Machine-learning estimates, not calculations

ML-predicted hybrid DFT (HSE06) run on monoclinic HfO2 in P21/c, Sn-on-Hf substitution adjacent to a Mn interstitial defect (remark: shallow levels aren't counted) finished: charge-state transition level (2+/3+) referenced to the VBM = 2.02 eV